These calculated values have been blurred a little, so none is exact.

Our approximate r2SCAN+rVV10 with HSE06 band edges estimate of the conduction band offset E_c(HgCdTe2) − E_c(CaMg2Sb2) for P-4m2 HgCdTe2(100) [zincblende (110)] on P-3m1 CaMg2Sb2(10-11) is about -1.6 eV.
Property: conduction band offset E_c(BaPdS2) − E_c(BeO); system: Cmcm BaPdS2(110) on P63mc BeO(10-10); approximate r2SCAN+rVV10 with HSE06 band edges value: about -3.9 eV.
Using approximate r2SCAN+rVV10 with HSE06 band edges, we find that the conduction band offset E_c(MgO2H2) − E_c(TiS2) for trigonal TiS2(0001) covered by trigonal MgO2H2(0001) is about 5.17 eV.
The conduction band offset E_c(Si3N4) − E_c(ZnSnF6) obtained with approximate r2SCAN+rVV10 with HSE06 band edges for rhombohedral ZnSnF6(01-12) covered by trigonal Si3N4(10-10) is about 2.21 eV.
The approximate r2SCAN+rVV10 with HSE06 band edges conduction band offset E_c(Ta3N5) − E_c(NaTmS2) for Cmcm Ta3N5(001) on R-3m NaTmS2(0001) (remark: 4f levels left out) is -0.3 eV.
